Machine-learning estimates, not calculations

F-43m AlAs(110) on I-42m Cu2CdSnS4(001); ML-r2SCAN+rVV10; ideal work of separation: 0.51 J/m^2
C2/m Pt3Si(10-1) on I4/m Hf5Te4(110); ML-r2SCAN+rVV10; ideal work of separation: 2.01 J/m^2
ilmenite-type MgTiO3(0001)/Al3Sc(111) interface; ML-r2SCAN+rVV10 (remark: this method failed a lab check: a work of adhesion's change between two substrates); ideal work of separation: 0.97 J/m^2
film of AlB2-type ThNi2(10-10) on cubic ScPt3(110); ML-r2SCAN+rVV10; ideal work of separation: 4.88 J/m^2
film of cubic ScAl3(111) on hexagonal MgB2(0001); ML-r2SCAN+rVV10; ideal work of separation: 3.92 J/m^2
Pm-3m PrCd(110) on Fm-3m TaN(100); ML-r2SCAN+rVV10; ideal work of separation: 1.87 J/m^2
P6222 NbGe2(0001) on P-3m1 MgBr2(0001); ML-r2SCAN+rVV10 (remark: this method failed a lab check: work of separation); ideal work of separation: 0.39 J/m^2
film of rhombohedral BiAlO3(11-20) on tetragonal Ga2AsP(112) [zincblende (110)]; ML-r2SCAN+rVV10; ideal work of separation: 1.51 J/m^2
film of rhombohedral MoS2(0001) on rhombohedral LaAlO3(0001); ML-r2SCAN+rVV10; ideal work of separation: 0.38 J/m^2
film of cubic ThN(111) on tetragonal Pt3Ge(101); ML-r2SCAN+rVV10; ideal work of separation: 4.48 J/m^2
film of hexagonal GdInO3(11-20) on monoclinic Sr2B2O5(100); ML-r2SCAN+rVV10; ideal work of separation: 0.85 J/m^2
film of orthorhombic AgCuS(010) on half-Heusler VFeSb(110); ML-r2SCAN+rVV10; ideal work of separation: 2.03 J/m^2
film of cubic ScPt(110) on α-W(110); ML-r2SCAN+rVV10; ideal work of separation: 4.54 J/m^2
F-43m AgI(110) on C2/m Ga2O3(100); ML-r2SCAN+rVV10; ideal work of separation: 0.21 J/m^2
film of cubic HfC(100) on cubic Ca3SnO(100); ML-r2SCAN+rVV10 (remark: this method failed a lab check: work of separation); ideal work of separation: 1.3 J/m^2
Pm-3m TiRe(100) on I4/mmm K2UO4(001); ML-r2SCAN+rVV10 (remark: this method failed a lab check: work of separation); ideal work of separation: 1.16 J/m^2
film of tetragonal Si3Ge(110) [diamond structure (100)] on orthorhombic Sr3As4(010); ML-r2SCAN+rVV10; ideal work of separation: 1.17 J/m^2
film of orthorhombic PtSi(101) on orthorhombic MoO3(100); ML-r2SCAN+rVV10 (remark: this method failed a lab check: work of separation); ideal work of separation: 1.07 J/m^2
film of B2 TiTc(110) on tetragonal CdSnP2(101); ML-r2SCAN+rVV10 (remark: this method failed a lab check: work of separation); ideal work of separation: 2.7 J/m^2
Fm-3m Au(100) on F-43m AlAs(110); ML-r2SCAN+rVV10 (remark: this method failed a lab check: work of separation); ideal work of separation: 1.53 J/m^2
film of cubic AuZn(111) on hexagonal Cr2AlC(0001); ML-r2SCAN+rVV10; ideal work of separation: 3.72 J/m^2
film of cubic KCl(110) on cubic MgRh2O4(110); ML-r2SCAN+rVV10; ideal work of separation: 1.03 J/m^2
film of cubic Cs2PtCl6(100) on tetragonal AgInSe2(110); ML-r2SCAN+rVV10; ideal work of separation: 0.17 J/m^2
film of fcc Au(100) on hexagonal Re(10-10); ML-r2SCAN+rVV10; ideal work of separation: 3.39 J/m^2
film of cubic TmMg(110) on ferroelectric orthorhombic ZrO2(100); ML-r2SCAN+rVV10 (remark: this method failed a lab check: work of separation); ideal work of separation: 2.04 J/m^2
film of rhombohedral SrSn2As2(0001) on bcc Na(110); ML-r2SCAN+rVV10; ideal work of separation: 0.62 J/m^2
film of cubic TiW(100) [bcc (100)] on cubic Li2Te(110); ML-r2SCAN+rVV10 (remark: this method failed a lab check: work of separation); ideal work of separation: 1.12 J/m^2
rock salt-type NbC(001)/Al(001) interface; ML-r2SCAN+rVV10 (remark: this method has passed no lab check, and failed one on pairs that react); ideal work of separation: 1.7 J/m^2
Fd-3m ScNi2(111) on Fddd TiSi2(010); ML-r2SCAN+rVV10; ideal work of separation: 4.61 J/m^2
film of antiperovskite K3OI(110) on β-Ba2TiO4(10-1); ML-r2SCAN+rVV10; ideal work of separation: 0.59 J/m^2
film of hexagonal YCu5(11-21) on rhombohedral KSmS2(0001); ML-r2SCAN+rVV10 (remark: this method failed a lab check: work of separation); ideal work of separation: 0.37 J/m^2
film of orthorhombic CoGe2(110) on rhombohedral RbDyO2(0001); ML-r2SCAN+rVV10 (remark: this method failed a lab check: work of separation); ideal work of separation: 0.45 J/m^2